a-Al₀.₅₈Zr₀.₄₂O₀.₈₇₃N₀.₅₅₈ was studied in ML-r2SCAN+rVV10 (remark: a learned potential made the glass), where its Young's modulus E equals 160 GPa. Within ML-r2SCAN+rVV10, amorphous W44H56 at 1.691 g/cm³ (remark: a learned potential made the glass) is found to have a Young's modulus E of 130 GPa. Within ML-r2SCAN+rVV10, amorphous Si73P21Al6 oxide (remark: a learned potential made the glass) is found to have a Young's modulus E of 63 GPa. a-Si₀.₅₉Sc₀.₂₂Mg₀.₁₉O₀.₆N₀.₇₃₃ was studied in ML-r2SCAN+rVV10 (remark: a learned potential made the glass), where its Young's modulus E equals 155 GPa. amorphous Co₇₄Fe₁₂B₁₄ alloy was studied in ML-DFT-r2SCAN (remark: a learned potential made the glass; the modulus is about 15% above a fully relaxed glass's), where its Young's modulus E equals 166 GPa. a-Ag₃₄Ge₁₅S₅₁ was studied in ML-r2SCAN+rVV10 (remark: a learned potential made the glass), where its Young's modulus E equals 37.0 GPa. Within ML-r2SCAN+rVV10, amorphous Nb54Ta34Y12 oxynitride with 46% N (remark: a learned potential made the glass) is found to have a Young's modulus E of 128 GPa. amorphous 56SiO₂-28BaO-16GeO₂ (mol%) was studied in ML-r2SCAN+rVV10 (remark: a learned potential made the glass), where its Young's modulus E equals 54 GPa. Within ML-r2SCAN+rVV10, a-Hf₀.₉Al₀.₁O₀.₆₁₇N₀.₈₈₈ (remark: a learned potential made the glass) is found to have a Young's modulus E of 169 GPa. Within ML-r2SCAN+rVV10, amorphous C71H11N7Ti11 at 2.751 g/cm³ (remark: a learned potential made the glass) is found to have a Young's modulus E of 399 GPa. amorphous Sb17Ag14Se69 was studied in ML-r2SCAN+rVV10 (remark: a learned potential made the glass), where its Young's modulus E equals 22.8 GPa. amorphous 95Nb₂O₅-5In₂O₃ (mol%) was studied in ML-r2SCAN+rVV10 (remark: a learned potential made the glass), where its Young's modulus E equals 65 GPa. a-Ge₃₇In₁₆Te₄₁S₆ was studied in ML-r2SCAN+rVV10 (remark: a learned potential made the glass), where its Young's modulus E equals 32.8 GPa. Within ML-DFT-r2SCAN, amorphous Co61Nb23B16 (remark: a learned potential made the glass; the modulus is about 15% above a fully relaxed glass's) is found to have a Young's modulus E of 177 GPa. a-Si₅₄C₁₇N₂₉ (2.310 g/cm3) was studied in ML-r2SCAN+rVV10 (remark: a learned potential made the glass), where its Young's modulus E equals 151 GPa. amorphous 64.5ZnO-9.3Y₂O₃-14.2TiO₂-12HfO₂ (mol%) was studied in ML-r2SCAN+rVV10 (remark: a learned potential made the glass), where its Young's modulus E equals 106 GPa.